# A fitted model's guesses for materials that may not exist

Calculations on the LaAl0.5Ga0.5O3/NaTaO3 heterojunction, pseudomorphic on SrTiO3(001) with an ML model of a dielectric-dependent hybrid + spin-orbit coupling (remark: this method failed a lab check) yield a barrier height for electrons going from LaAl0.5Ga0.5O3 to NaTaO3 of -1.5 eV. Calculations on the La0.5Y0.5ScO3/CaTi0.75Ge0.25O3 heterojunction, pseudomorphic on BaTiO3(001) with an ML model of a dielectric-dependent hybrid + spin-orbit coupling (remark: this method failed a lab check) yield a barrier height for electrons going from La0.5Y0.5ScO3 to CaTi0.75Ge0.25O3 of -2.5 eV. Calculations on the K0.5Na0.5NbO3/BiGaO3 heterojunction, pseudomorphic on LaScO3(001) with an ML model of a dielectric-dependent hybrid + spin-orbit coupling (remark: this method failed a lab check) yield a barrier height for electrons going from K0.5Na0.5NbO3 to BiGaO3 of 0.7 eV. Calculations on the β-Al0.75In0.5Ga0.75O3/β-Al1.25In0.5Ga0.25O3 heterojunction, pseudomorphic on β-Al0.75Ga1.25O3(−201) with an ML model of a dielectric-dependent hybrid + spin-orbit coupling (remark: this method failed a lab check) yield a barrier height for electrons going from β-Al0.75In0.5Ga0.75O3 to β-Al1.25In0.5Ga0.25O3 of 0.4 eV. Calculations on the KTaO3/Ba0.5Ca0.5Sn0.75Ti0.25O3 heterojunction, pseudomorphic on PrScO3(001) with an ML model of a dielectric-dependent hybrid + spin-orbit coupling (remark: this method failed a lab check) yield a barrier height for electrons going from KTaO3 to Ba0.5Ca0.5Sn0.75Ti0.25O3 of 0.9 eV. Calculations on the KNbO3/SrTi0.25Ge0.75O3 heterojunction, pseudomorphic on LaSc0.5Lu0.5O3(001) with an ML model of a dielectric-dependent hybrid + spin-orbit coupling (remark: this method failed a lab check) yield a barrier height for electrons going from KNbO3 to SrTi0.25Ge0.75O3 of 0.7 eV. Calculations on the β-Al0.25Ga1.75O3/β-Al0.25In0.5Ga1.25O3 heterojunction, pseudomorphic on β-Al0.25Ga1.75O3(001) with an ML model of a dielectric-dependent hybrid + spin-orbit coupling (remark: this method failed a lab check) yield a barrier height for electrons going from β-Al0.25Ga1.75O3 to β-Al0.25In0.5Ga1.25O3 of -0.4 eV. Calculations on β-In0.25Ga1.75O3/β-Al0.25In0.25Ga1.5O3 on β-In0.25Ga1.75O3(001) with an ML model of a dielectric-dependent hybrid + spin-orbit coupling (remark: this method failed a lab check) yield a barrier height for electrons going from β-In0.25Ga1.75O3 to β-Al0.25In0.25Ga1.5O3 of 0.2 eV. With an ML model of a dielectric-dependent hybrid + spin-orbit coupling, we obtain for the NaSbO3/Y0.5Bi0.5Al0.25Sc0.75O3 heterojunction, pseudomorphic on SrTiO3(001) (remark: this method failed a lab check) a barrier height for electrons going from NaSbO3 to Y0.5Bi0.5Al0.25Sc0.75O3 of 2.5 eV. With an ML model of a dielectric-dependent hybrid + spin-orbit coupling, we obtain for the KTa0.5Nb0.5O3/La0.5Y0.5ScO3 heterojunction, pseudomorphic on SrTiO3(001) (remark: this method failed a lab check) a barrier height for electrons going from KTa0.5Nb0.5O3 to La0.5Y0.5ScO3 of 3.2 eV. Calculations on the KTa0.5Nb0.5O3/Ba0.5Pb0.5Hf0.75Ti0.25O3 heterojunction, pseudomorphic on KTaO3(001) with an ML model of a dielectric-dependent hybrid + spin-orbit coupling (remark: this method failed a lab check) yield a barrier height for electrons going from KTa0.5Nb0.5O3 to Ba0.5Pb0.5Hf0.75Ti0.25O3 of 1.1 eV. Calculations on KSbO3/Ba0.5Pb0.5Hf0.25Ge0.75O3 on K0.5Na0.5TaO3(001) with an ML model of a dielectric-dependent hybrid + spin-orbit coupling (remark: this method failed a lab check) yield a barrier height for electrons going from KSbO3 to Ba0.5Pb0.5Hf0.25Ge0.75O3 of 2.8 eV. Calculations on the CaSnO3/BiScO3 heterojunction, pseudomorphic on NaTaO3(001) with an ML model of a dielectric-dependent hybrid + spin-orbit coupling (remark: this method failed a lab check) yield a barrier height for electrons going from CaSnO3 to BiScO3 of 0.0 eV. Calculations on Ba0.5Pb0.5TiO3/PbTiO3 on CaSnO3(001) with an ML model of a dielectric-dependent hybrid + spin-orbit coupling (remark: this method failed a lab check) yield a barrier height for electrons going from Ba0.5Pb0.5TiO3 to PbTiO3 of 0.1 eV. Calculations on the β-Al1.5In0.5O3/β-Al0.25In0.25Ga1.5O3 heterojunction, pseudomorphic on β-Al0.75Ga1.25O3(010) with an ML model of a dielectric-dependent hybrid + spin-orbit coupling (remark: this method failed a lab check) yield a barrier height for electrons going from β-Al1.5In0.5O3 to β-Al0.25In0.25Ga1.5O3 of -0.8 eV. Calculations on the PbSnO3/Ba0.5Ca0.5ZrO3 heterojunction, pseudomorphic on Ca0.5Pb0.5HfO3(001) with an ML model of a dielectric-dependent hybrid + spin-orbit coupling (remark: this method failed a lab check) yield a barrier height for electrons going from PbSnO3 to Ba0.5Ca0.5ZrO3 of 1.6 eV. Calculations on the SrHfO3/SrSnO3 heterojunction, pseudomorphic on LaScO3(001) with an ML model of a dielectric-dependent hybrid + spin-orbit coupling (remark: this method failed a lab check) yield a barrier height for electrons going from SrHfO3 to SrSnO3 of -2.3 eV. With an ML model of a dielectric-dependent hybrid + spin-orbit coupling, we obtain for the β-Al1.5Ga0.5O3/β-AlGaO3 heterojunction, pseudomorphic on β-Al0.25Ga1.75O3(010) (remark: this method failed a lab check) a barrier height for electrons going from β-Al1.5Ga0.5O3 to β-AlGaO3 of -0.4 eV. With an ML model of a dielectric-dependent hybrid + spin-orbit coupling, we obtain for the β-Al0.75In0.5Ga0.75O3/β-Al1.25In0.25Ga0.5O3 heterojunction, pseudomorphic on β-Al0.5Ga1.5O3(001) (remark: this method failed a lab check) a barrier height for electrons going from β-Al0.75In0.5Ga0.75O3 to β-Al1.25In0.25Ga0.5O3 of 0.7 eV. Calculations on the β-Al1.5Ga0.5O3/β-AlGaO3 heterojunction, pseudomorphic on β-Al0.5Ga1.5O3(−201) with an ML model of a dielectric-dependent hybrid + spin-orbit coupling (remark: this method failed a lab check) yield a barrier height for electrons going from β-Al1.5Ga0.5O3 to β-AlGaO3 of -0.4 eV. Calculations on SrSn0.25Ti0.75O3/LaAl0.5Ga0.5O3 on SrTiO3(001) with an ML model of a dielectric-dependent hybrid + spin-orbit coupling (remark: this method failed a lab check) yield a barrier height for electrons going from SrSn0.25Ti0.75O3 to LaAl0.5Ga0.5O3 of 1.9 eV. With an ML model of a dielectric-dependent hybrid + spin-orbit coupling, we obtain for β-Al1.25In0.25Ga0.5O3/β-Al0.25Ga1.75O3 on β-Al0.5Ga1.5O3(−201) (remark: this method failed a lab check) a barrier height for electrons going from β-Al1.25In0.25Ga0.5O3 to β-Al0.25Ga1.75O3 of -0.6 eV. With an ML model of a dielectric-dependent hybrid + spin-orbit coupling, we obtain for the Ba0.5Sr0.5Sn0.25Ge0.75O3/KNbO3 heterojunction, pseudomorphic on SrTiO3(001) (remark: this method failed a lab check) a barrier height for electrons going from Ba0.5Sr0.5Sn0.25Ge0.75O3 to KNbO3 of 0.7 eV. Calculations on YInO3/Ba0.5Sr0.5Sn0.5Ti0.5O3 on BaTiO3(001) with an ML model of a dielectric-dependent hybrid + spin-orbit coupling (remark: this method failed a lab check) yield a barrier height for electrons going from YInO3 to Ba0.5Sr0.5Sn0.5Ti0.5O3 of -0.1 eV.